Neural-network predictions for possibly hypothetical materials (not calculations):

## CaAl2O4 (Pnma), O migration by the vacancy mechanism, charge: -2, path: the easiest
ML-HSE06 on a learned potential's paths results
migration barrier: 0.91 eV

## Fe3Ir2Hf (P6/mmm)
ML-r2SCAN meta-GGA results
plasma frequency: 3.23 eV

## SrHf0.75Ti0.25O3/PbSnO3 heterojunction grown on AgTaO3(001)
an ML model of a dielectric-dependent hybrid with spin–orbit coupling results
remark: this method failed a lab check
electron barrier from the first layer into the second: -0.92 eV

## V3Al4Te10 (R3m)
ML-r2SCAN+rVV10 results
formation energy: -0.51 eV/atom